| Formula | Symmetry | Case | Functional | Surface energy σ [J m-2] |
|---|---|---|---|---|
| MnMg5LaO8 | Immm | (110) surface plane | ML-DFT-r2SCAN | 1.06 |
| AgSc5S8 | C2/m | (31-2) surface | ML-DFT-r2SCAN | 0.51 |